README: all listed values are machine-learned estimates of what the stated method would give and should not be cited as calculations or measurements. Some random noise has been added.

In this work, the impurity-modified work of separation for an interface holding 2.6 atoms of C per square nanometre between Nb (110) and C49-structured HfSi$_{2}$ (111) (remark: not checked against measurements) at the surrogate DFT (r2SCAN) level is 3.3 J/m².
Checked the surrogate hybrid DFT (HSE06) binding energy (positive means attraction) for neutral defects for a pair made of Li in an interstitial position and Cd replacing Ce (Li_i–Cd_Ce) in ceria (CeO2) (#225) and got 3.77 eV.
The surrogate DFT (r2SCAN) number for the segregation energy of an interface between Cd and Si (100) containing Mn at an interstitial site (remark: an idealized interface) is about -0.7 eV.
Next is the (v_Ge–Ta_Si) defect complex in zinc blende Si0.5Ge0.5 (chemically ordered alloy), where surrogate hybrid DFT (HSE06) puts the binding energy (positive if they attract) (between neutral defects) at 2.7 eV.
Result for the Hf_Si–Y_Si pair in zinc-blende Si0.5Ge0.5 (alloy in an ordered configuration), surrogate hybrid DFT (HSE06) level, binding energy (positive if they attract) (between neutral defects): 1.6 eV.
With surrogate hybrid DFT (HSE06), the binding energy of the complex for neutral pair from neutral constituents (isolated defects minus complex) for a vacancy on the Ge sublattice adjacent to Hf on the Ge site in zinc-blende SiGe (F4̄3m, ordered arrangement of the alloy atoms) is 2.6 eV.
[surrogate DFT (r2SCAN)] The segregation energy for an interface between ScGa$_{2}$ and Si (100) containing the Na_i defect (remark: an idealized interface) is -0.45 eV.
At the surrogate hybrid DFT (HSE06) level, the incremental binding energy (separate cluster and interstitial minus the combined complex, all neutral) for diamond-cubic germanium (No. 227) containing interstitial Mn attached to a cluster of three Mg substituted next to a vacancy is 2.1 eV.
At the surrogate DFT (r2SCAN) level, the best-site segregation energy (interface minus semiconductor interior) for an interstitial Fe atom at the SiGe (110) face beneath a layer of Re (remark: an idealized interface) is -2.56 eV.
